Calculated results with some random noise added

| Compound | Space group | System | Theory | Remark | Result |
|---|---|---|---|---|---|
| beta-silicon nitride | P63/m, No. 176 | titanium–carbon complex (Ti_Si–C_N) | approximate HSE06 | - | complex binding energy (neutral defects, positive = bound) -0.61 eV |
| antiferrodistortive STO | - | magnesium–magnesium complex (Mg_Ti–Mg_Ti) | approximate HSE06 | sensitive to the host's soft mode; the perfect host can distort, which the reference lacks; the host may rearrange around Mg_Ti–Mg_Ti(-2); the host may rearrange around Mg_Ti(0) | complex binding energy (Mg_Ti^2- + Mg_Ti^0 ⇌ (Mg_Ti–Mg_Ti)^2-, positive = bound) 0.1 eV |
| zinc-blende indium phosphide | - | magnesium–carbon complex (Mg_In–C_P) | approximate HSE06 | - | complex binding energy (C_P^1- + Mg_In^1- + h⁺ ⇌ (C_P–Mg_In)^1-, positive = bound) 0.03 eV |
| m-zirconium dioxide | - | lanthanum–gallium complex (La_Zr–Ga_Zr) | approximate HSE06 | the host may rearrange around Ga_Zr–La_Zr(0) | complex binding energy (neutral defects, positive = bound) 2.24 eV |
| monoclinic HZO | Pc, No. 7 | fluorine-on-oxygen substitution, chemically ordered alloy | approximate HSE06 | - | (1+/0) defect level above the top of the valence band 5.03 eV |
| BN | F-43m | O on N's site next to Si on B's site | approximate HSE06 | - | complex binding energy (Fermi level in the middle of the gap, positive = bound) -0.93 eV |
| zinc-blende gallium arsenide | - | vacancy–beryllium complex (V_Ga–Be_Ga) | approximate HSE06 | Be_Ga–v_Ga can rearrange into a lower defect | (1−/2−) defect level below the bottom of the conduction band 1.05 eV |
| wurtzite aluminum nitride | - | vacancy–lithium complex (V_N–Li_Al) | approximate HSE06 | - | complex binding energy (Li_Al^0 + V_N^1+ ⇌ (Li_Al–V_N)^1+, positive = bound) 3.57 eV |
| cuprite copper(I) oxide | Pn-3m, No. 224 | Al_i migration, 1+ charge state | approximate HSE06 | The r2SCAN search in the smaller supercell gave a path whose top lies 0.6 eV above this path's highest saddle in that same cell; r2SCAN's barrier changed by +0.35 eV from the smaller supercell to the larger, so it may not be converged in the cell's size; In r2SCAN a form with the displaced host atom further from the guest, or the host further rearranged, lies up to 0.2 eV below the lowest compact form | E_mig for 3D diffusion 1.18 eV |
| bcc niobium | Im-3m, No. 229 | diffusion of niobium-site tantalum via niobium vacancies | approximate r²SCAN | - | E_mig for 3D diffusion 1.03 eV |
| 4H-silicon carbide | - | carbon–titanium complex (C_i–Ti_Si) | approximate HSE06 | - | complex binding energy (neutral defects, positive = bound) 1.73 eV |
| α-quartz silica | - | hafnium–fluorine complex (Hf_Si–F_O) | approximate HSE06 | - | (1+/1−) defect level above the top of the valence band 4.88 eV |
| cubic diamond (carbon) | - | tin–arsenic complex (Sn_C–As_C) | approximate HSE06 | As_C–Sn_C(+1) may not be converged | complex binding energy (As_C^1+ + Sn_C^0 ⇌ (As_C–Sn_C)^1+, positive = bound) -3 eV |
| β-Ga2O3 | C2/m | S on O's site next to interstitial Li | approximate HSE06 | - | complex binding energy (S_O^0 + Li_i^1+ ⇌ (S_O–Li_i)^1+, positive = bound) 0.55 eV |
| wurtzite GaN | P63mc | As on N's site next to Be on Ga's site | approximate HSE06 | As_N–Be_Ga can rearrange into a lower defect | (0/1−) defect level above the top of the valence band 1.42 eV |
| zinc-blende SiGe | - | phosphorus–boron complex (P_Ge–B_Si), chemically ordered alloy | approximate HSE06 | B_Si–P_Ge(0) can rearrange into a lower defect; B_Si(-1) can rearrange into a lower defect | complex binding energy (neutral defects, positive = bound) 1.69 eV |
| monoclinic hafnia | - | lithium–calcium complex (Li_i–Ca_Hf) | approximate HSE06 | at or just beyond a band edge in HSE06 | (1−/2−) defect level above the top of the valence band 5.76 eV |
| alpha-aluminum oxide | - | nitrogen–hafnium complex (N_O–Hf_Al) | approximate HSE06 | - | complex binding energy (Hf_Al^1+ + N_O^1+ ⇌ (Hf_Al–N_O)^2+, positive = bound) 0.09 eV |
| diamond-cubic silicon | Fd-3m, No. 227 | diffusion of silicon-site boron via silicon vacancies, 1- charge state, unpaired electrons: 2 | approximate r²SCAN | - | E_mig for 3D diffusion 2.29 eV |
| zinc-blende ZnTe | - | hydrogen–vacancy complex (H_i–V_Zn) | approximate HSE06 | - | complex binding energy (V_Zn^2- + H_i^1+ ⇌ (V_Zn–H_i)^1-, positive = bound) 1.14 eV |
| Ag | Fm-3m | Re migration by the vacancy mechanism, fcc, on Ag's site, paired with a vacancy of Ag | approximate r²SCAN | The lowest form has the vacancy as far from the guest as the definition allows, so they may repel, and be kept together only by the definition | E_mig for 3D diffusion 0.68 eV |
| α-SnO | P4/nmm | In on Sn's site next to N on O's site | approximate HSE06 | - | (1−/2−) defect level above the top of the valence band 0.44 eV |
| α-germanium | - | nitrogen–gallium complex (N_Ge–Ga_Ge) | approximate HSE06 | - | (1−/2−) defect level above the top of the valence band 0.81 eV |
| orthorhombic yttrium fluoride | Pnma, No. 62 | B_i migration, 1- charge state, unpaired electrons: 2 | approximate r²SCAN | In HSE06 the form with 0 unpaired electrons is 0.13 eV lower, and its own barrier is 1.29 eV | energy barrier for migration within the (1 0 0) plane 0.89 eV |
| rhombohedral lithium tantalate | R3c, No. 161 | Cu_i migration, 1+ charge state | approximate r²SCAN | - | energy barrier for migration within the (0 0 1) plane 0.81 eV |
| zircon-type ZrSiO4 | I41/amd, No. 141 | As_i migration, 3+ charge state | approximate r²SCAN | - | migration energy along [0 0 1] 0.66 eV |
| alpha-quartz germania | P3121, No. 152 | phosphorus–aluminum complex (P_Ge–Al_Ge) | approximate HSE06 | - | complex binding energy (Fermi level at the host's own trapped hole's level, positive = bound) 0.22 eV |
| Si2N2O | Cmc21 | O on N's site next to a vacancy of Si | approximate HSE06 | O_N–v_Si can rearrange into a lower defect | (1−/2−) defect level above the top of the valence band 3.08 eV |
| zinc-blende AlAs | F-43m | Be on Al's site next to interstitial H | approximate HSE06 | Be_Al–H_i(-2) is lower with its parts further apart | (0/2−) defect level above the top of the valence band 1.47 eV |
| InGaZnO4 | P2/m | Sn on In's site next to a vacancy of O, an ordered alloy | approximate HSE06 | - | complex binding energy (Fermi level at the valence band maximum, positive = bound) -1.11 eV |
| zinc-blende ZnSe | F-43m, No. 216 | C_i migration, 2+ charge state | approximate r²SCAN | - | E_mig for 3D diffusion 0.93 eV |
| zinc-blende cadmium telluride | F-43m, No. 216 | vacancy–indium complex (V_Cd–In_Cd) | approximate HSE06 | - | complex binding energy (In_Cd^1+ + V_Cd^2- ⇌ (In_Cd–V_Cd)^1-, positive = bound) 0.21 eV |